| Compound | Space group | Theory | Elastic stiffness C12 [GPa] |
|---|---|---|---|
| Ti4FeBr3N5 | Cmcm | ML-r²SCAN | 46 |
| SrGeIrO₆ | P3̄1c | ML-r²SCAN | 120 |
| La₄P₃Se | I4/mmm | ML-r2SCAN+rVV10 | 24 |
| FrAcPo₂ | R3̄m | ML-r²SCAN | 12 |